Surrogate-model predictions

ML-HSE06 run on monoclinic ZrO2, F substituting for O in the first coordination shell of interstitial Na (remark: shallow levels aren't counted) finished: transition level for +2/0 relative to the VBM = 4.81 eV
estimated HSE06 run on hexagonal La2O3, Be on the La sublattice directly beside Ca at a site normally held by La (remark: shallow levels aren't counted) finished: -2/-3 level, VBM-referenced = 5.16 eV
ML-predicted HSE06 run on β-Ga2O3 (C2/m), C on O's site next to interstitial Na (remark: shallow levels aren't counted) finished: +1/-1 level relative to the VBM = 3.32 eV
estimated HSE06 run on wurtzite GaN (P63mc), nearest-neighbour configuration of C on the N sublattice and substitutional Ca on the Ga site (remark: shallow levels aren't counted) finished: location of ε(+4/+2) above the valence band edge = 0.62 eV
estimated HSE06 run on cubic Y2O3, Cd_Y substitutional defect directly beside a single O interstitial (remark: shallow levels aren't counted) finished: ε(0/-1) referenced to the valence band edge = 1.38 eV
estimated HSE06 run on 2H-AlN, Ga_N-V_N complex (remark: shallow levels aren't counted) finished: ε(+3/+2) above the valence band maximum = 0.95 eV
estimated HSE06 run on cuprite Cu2O, complex of antimony on the copper site and interstitial beryllium (remark: shallow levels aren't counted) finished: transition level above valence band (+1/0) = 1.41 eV
ML-HSE06 run on 4H-SiC, nearest-neighbor pair of Ta in place of one Si atom and a Bi atom occupying a C site (remark: shallow levels aren't counted) finished: ε(+1/0) above the valence band maximum = 2 eV
surrogate HSE06 run on MgO (Fm-3m), Hf_Mg-La_Mg complex (remark: shallow levels aren't counted) finished: ε(+1/0) above the valence band maximum = 6.26 eV
surrogate HSE06 run on diamond-cubic Ge, interstitial Cr beside substitutional O on the Ge sublattice (remark: shallow levels aren't counted) finished: E(+2/+1) − E_VBM = 0.01 eV
ML-HSE06 run on C (Fd-3m), one F atom in an interstitial position next to O at a site normally held by C (remark: shallow levels aren't counted) finished: ε(0/-1) − E_V = 3.66 eV
ML-estimated HSE06 run on zinc-blende SiGe (F-43m), Au_Ge-Sn_Ge pair, an ordered alloy (remark: shallow levels aren't counted) finished: ε(-1/-2) above the valence band maximum = 1 eV